Estimates, from a fitted model

# ML-estimated band gap [eV]; ML-estimated Debye temperature [K]
Mn₄P₂Br₃ = 2.16, 210
KLa₀.₉₂Y₀.₀₈Se₂ = 3.11, 220
Rb₀.₉Tl₀.₁I₃ = 1.49, 97
InP0.9Bi0.1 = 0.92, 270
Eu₂GeO₄ = 2.32, 330
Ag₂.₃Cu₀.₇PS₄ = 2.37, 220
Cd₀.₁₄Ge₀.₈₆S = 1.73, 250
K₂SrTa₂O₃.₅Te₃.₅ = 1.30, 200